Estimates for ideal, clean interfaces

body-centered cubic W(110)/cubic Ge(110) interface; surrogate r²SCAN+rVV10 (remark: this method failed a lab check: work of separation); interfacial work of separation 3.51 J/m^2
MoC(10−11) (tungsten carbide type) with a Ba(110) overlayer; surrogate r²SCAN+rVV10 (remark: this method has passed no lab check, and failed one on pairs that react); interfacial work of separation 1.75 J/m^2
La2SiO5(100) (X1 oxyorthosilicate type) with a Na(110) overlayer; surrogate r²SCAN+rVV10 (remark: this method failed a lab check: a work of adhesion's change between two substrates); interfacial work of separation 0.71 J/m^2
hexagonal MoC(10-10)/cubic PtAl(110) interface; surrogate r²SCAN+rVV10; interfacial work of separation 3.09 J/m^2
rhombohedral Ni3C(10-14)/trigonal Co2AlSi2(11-20) interface; surrogate r²SCAN+rVV10; interfacial work of separation 4.1 J/m^2
B32 LiGa(110)/AlB2-type ThNi2(0001) interface; surrogate r²SCAN+rVV10; interfacial work of separation 2.85 J/m^2
B2 LiTl(111)/hexagonal SrPd5(0001) interface; surrogate r²SCAN+rVV10; interfacial work of separation 2.88 J/m^2
CuAu-I-type MnPt(001)/rutile-type RuO2(110) interface; surrogate r²SCAN+rVV10; interfacial work of separation 3.71 J/m^2
cubic LuMg(110)/hexagonal YSi2(10-11) interface; surrogate r²SCAN+rVV10; interfacial work of separation 2.31 J/m^2
Y2SiO5(−111) (X2 oxyorthosilicate type) with a Mo(110) overlayer; surrogate r²SCAN+rVV10 (remark: this method failed a lab check: a work of adhesion's change between two substrates); interfacial work of separation 1.37 J/m^2
MgCu2-type YPt2(100)/C49 ZrSi2(010) interface; surrogate r²SCAN+rVV10; interfacial work of separation 3.73 J/m^2
TaN(10−10) (tungsten carbide structure) with a Sb(0001) overlayer; surrogate r²SCAN+rVV10 (remark: this method has passed no lab check, and failed one on pairs that react); interfacial work of separation 0.51 J/m^2
hexagonal YB2(10-11)/orthorhombic Sr3GeO(010) interface; surrogate r²SCAN+rVV10 (remark: this method failed a lab check: work of separation); interfacial work of separation 1.52 J/m^2
tetragonal Zr3Te(110)/cubic LaN(100) interface; surrogate r²SCAN+rVV10 (remark: this method failed a lab check: work of separation); interfacial work of separation 2.14 J/m^2
orthorhombic Cr3C2(001)/L12-ordered CuAu3(110) interface; surrogate r²SCAN+rVV10; interfacial work of separation 3.24 J/m^2
CaCu5-type ThIr5(10-10)/cubic TiC(100) interface; surrogate r²SCAN+rVV10; interfacial work of separation 3.17 J/m^2
orthorhombic Al2TiO5(011)/tetragonal CdGeAs2(110) interface; surrogate r²SCAN+rVV10; interfacial work of separation 0.27 J/m^2
rhombohedral PdCoO2(01-12)/orthorhombic Mg2SiO4(100) interface; surrogate r²SCAN+rVV10 (remark: this method failed a lab check: work of separation); interfacial work of separation 1.24 J/m^2
cubic Ir(110)/tetragonal YPO4(100) interface; surrogate r²SCAN+rVV10 (remark: this method failed a lab check: work of separation); interfacial work of separation 1.01 J/m^2
orthorhombic Ir3Si4(100)/trigonal SrMg2Bi2(10-11) interface; surrogate r²SCAN+rVV10 (remark: this method failed a lab check: work of separation); interfacial work of separation 1.21 J/m^2
P6/mmm HfB2(10-11) on F-43m InAs(111)A; surrogate r²SCAN+rVV10 (remark: this method failed a lab check: work of separation); interfacial work of separation 1.62 J/m^2
hcp Er(10-10)/monoclinic Nb6C5(021) interface; surrogate r²SCAN+rVV10; interfacial work of separation 3.84 J/m^2
I4/mmm Pt2Si(112) on Cmc21 Sr2Nb2O7(010); surrogate r²SCAN+rVV10 (remark: this method failed a lab check: work of separation); interfacial work of separation 0.68 J/m^2
V-terminated V2AlC(0001) (211 MAX type) with an Al(111) overlayer; surrogate r²SCAN+rVV10 (remark: this method has passed no lab check, and failed one on pairs that react); interfacial work of separation 4.38 J/m^2
Ag(001) on LaGaO3(120) (orthorhombic perovskite structure); surrogate r²SCAN+rVV10 (remark: this method failed a lab check: a work of adhesion's change between two substrates); interfacial work of separation 0.81 J/m^2
orthorhombic RuB2(110)/cubic YZn(100) interface; surrogate r²SCAN+rVV10; interfacial work of separation 3.53 J/m^2
Cmcm CaAg(010) on R-3m RbYS2(10-14); surrogate r²SCAN+rVV10 (remark: this method failed a lab check: work of separation); interfacial work of separation 0.92 J/m^2
Ir(001) on LaInO3(001) (orthorhombic perovskite structure); surrogate r²SCAN+rVV10 (remark: this method failed a lab check: a work of adhesion's change between two substrates); interfacial work of separation 2.21 J/m^2
trigonal Sc2C(01-11)/orthorhombic AuSn4(110) interface; surrogate r²SCAN+rVV10; interfacial work of separation 1.91 J/m^2
hexagonal Tm(10-10)/tetragonal LaCuOS(001) interface; surrogate r²SCAN+rVV10 (remark: this method failed a lab check: work of separation); interfacial work of separation 3.02 J/m^2
cubic Ba3SnO(100)/H-phase Ti2AlN(0001) interface; surrogate r²SCAN+rVV10; interfacial work of separation 2.09 J/m^2
cubic TiRu(100)/cubic perovskite RbCaF3(110) interface; surrogate r²SCAN+rVV10 (remark: this method failed a lab check: work of separation); interfacial work of separation 1.01 J/m^2